# Neural-network predictions for possibly hypothetical materials (not simulated directly)

Task: estimate the ML-DFT-r2SCAN result for Nd2MgZnO5 (Pna21) (remark: without LO-TO splitting).
Answer: highest phonon wavenumber at q = 0 (without LO–TO splitting) 645 cm⁻¹

Q: What does ML-DFT-r2SCAN give for tetragonal F$_{2}$HMgRb (P4/mmm) (remark: without LO-TO splitting)?
A: The highest phonon wavenumber at q = 0 (without LO–TO splitting) is 928 cm⁻¹.

Q: What does ML-r2SCANh give for cubic O$_{12}$Sb$_{5}$Y$_{3}$ (I2$_{1}$3) (remark: without LO-TO splitting)?
A: The highest phonon wavenumber at q = 0 (without LO–TO splitting) is 722 cm⁻¹.

Q: What does ML-r2SCAN+U give for BaAg4S3 (Fm-3m) (remark: without LO-TO splitting)?
A: The highest phonon wavenumber at q = 0 (without LO–TO splitting) is 252 cm⁻¹.

Q: What does ML-DFT-r2SCAN give for monoclinic BCa$_{3}$N$_{9}$Sr$_{3}$Zn$_{6}$ (C2/c) (remark: without LO-TO splitting)?
A: The highest phonon wavenumber at q = 0 (without LO–TO splitting) is 1148 cm⁻¹.

Task: estimate the ML-DFT-r2SCAN result for Pb7Ti16SnO48 (C2/m) (remark: without LO-TO splitting).
Answer: highest phonon wavenumber at q = 0 (without LO–TO splitting) 788 cm⁻¹

Q: What does ML-r2SCANh give for orthorhombic BeTe$_{3}$Zn$_{2}$ (Cmc2$_{1}$) (remark: without LO-TO splitting)?
A: The highest phonon wavenumber at q = 0 (without LO–TO splitting) is 439 cm⁻¹.

Q: What does ML-DFT-r2SCAN give for orthorhombic FrInO$_{4}$Si (Pnma) (remark: without LO-TO splitting)?
A: The highest phonon wavenumber at q = 0 (without LO–TO splitting) is 1012 cm⁻¹.

Task: estimate the ML-r2SCAN+rVV10 result for tetragonal CsFRb$_{2}$ (P4/mmm) (remark: without LO-TO splitting).
Answer: highest phonon wavenumber at q = 0 (without LO–TO splitting) 190 cm⁻¹

Q: What does ML-DFT-r2SCAN give for monoclinic Ba$_{5}$O$_{21}$Si$_{8}$ (Cc) (remark: without LO-TO splitting)?
A: The highest phonon wavenumber at q = 0 (without LO–TO splitting) is 1140 cm⁻¹.

Q: What does ML-r2SCANh give for Ba2CaTeO6 (R-3) (remark: without LO-TO splitting)?
A: The highest phonon wavenumber at q = 0 (without LO–TO splitting) is 759 cm⁻¹.

Task: estimate the ML-r2SCANh result for layered perovskite Li$_{2}$O$_{7}$SrTa$_{2}$ (I4/mmm) (remark: without LO-TO splitting).
Answer: highest phonon wavenumber at q = 0 (without LO–TO splitting) 834 cm⁻¹